Machine-learning estimates, not calculations

fcc Au(111) on top of cubic VH2(110) was studied in ML-estimated r2SCAN+rVV10, where its ideal work of separation (W_sep) equals 2.19 J m-2. Within ML-estimated r2SCAN+rVV10, I4/m Ti4O5(001) on Cmcm LaRh(010) is found to have an ideal work of separation (W_sep) of 1.45 J m-2. Within ML-estimated r2SCAN+rVV10, hexagonal MgB2(10-10) on top of hexagonal Ti2InN(10-10) is found to have an ideal work of separation (W_sep) of 3.27 J m-2. Within ML-estimated r2SCAN+rVV10, fcc Pb(100) on top of hexagonal CdS(10-10) (remark: this method failed a lab check: work of separation) is found to have an ideal work of separation (W_sep) of 0.54 J m-2. the B-terminated TaB2(0001)/CuAu(101) interface was studied in ML-estimated r2SCAN+rVV10 (remark: this method has passed no lab check, and failed one on pairs that react), where its separation work equals 2.5 J m-2. hexagonal Sr(0001) on top of cubic ZrN(100) was studied in ML-estimated r2SCAN+rVV10, where its ideal work of separation (W_sep) equals 0.99 J m-2. Within ML-estimated r2SCAN+rVV10, the AlN(11−20)/Ce(111) interface (remark: this method failed its lab check) is found to have a separation work of 2.28 J m-2. bcc Na(110) on top of orthorhombic MoP2(021) was studied in ML-estimated r2SCAN+rVV10, where its ideal work of separation (W_sep) equals 1.22 J m-2. Within ML-estimated r2SCAN+rVV10, perovskite Ti3AlC(100) on top of TaN(10-10) [P-6m2] is found to have an ideal work of separation (W_sep) of 4.2 J m-2. Within ML-estimated r2SCAN+rVV10, cubic ZnSe(110) on top of orthorhombic RuAs2(001) is found to have an ideal work of separation (W_sep) of 1.06 J m-2. Within ML-estimated r2SCAN+rVV10, orthorhombic BaPd(010) on top of rhombohedral KLaS2(10-14) (remark: this method failed a lab check: work of separation) is found to have an ideal work of separation (W_sep) of 0.78 J m-2. hexagonal Ti2AlC(0001) on top of cubic MgPd(100) was studied in ML-estimated r2SCAN+rVV10, where its ideal work of separation (W_sep) equals 4.09 J m-2.